Task: estimate the ML-r²SCAN result for lanthanum monosulfide/aluminum arsenide (001).
Answer: interfacial energy σ 0.50 J/m2

Q: What does ML-r²SCAN give for pentatungsten trisilicide/beryllium telluride (110)?
A: The interfacial energy σ is 1.81 J/m2.

Task: estimate the ML-r²SCAN result for ZrIr2/gallium phosphide (110).
Answer: interfacial energy σ 0.63 J/m2

Q: What does ML-r²SCAN give for molybdenum mononitride/β-Ga2O3(100)?
A: The interfacial energy σ is -2.79 J/m2.

Q: What does ML-r²SCAN give for MoIr3/cadmium sulfide (10-10)?
A: The interfacial energy σ is 1.65 J/m2.

Q: What does ML-r²SCAN give for Ni5Ga3 on AlN(0001)?
A: The interfacial energy σ is 2.14 J/m2.

Task: estimate the ML-r²SCAN result for vanadium diboride/indium phosphide (100).
Answer: interfacial energy σ 1.50 J/m2

Q: What does ML-r²SCAN give for ScIr/gallium nitride (0001)?
A: The interfacial energy σ is 1.30 J/m2.

Task: estimate the ML-r²SCAN result for tantalum diboride/aluminum nitride (10-10).
Answer: interfacial energy σ 2.25 J/m2

Task: estimate the ML-r²SCAN result for diruthenium phosphide/gallium nitride (10-10).
Answer: interfacial energy σ 1.65 J/m2

Task: estimate the ML-r²SCAN result for molybdenum monoboride/InGaAs2(001).
Answer: interfacial energy σ 1.85 J/m2

Task: estimate the ML-r²SCAN result for ZrIr2/cadmium selenide (10-10).
Answer: interfacial energy σ 0.64 J/m2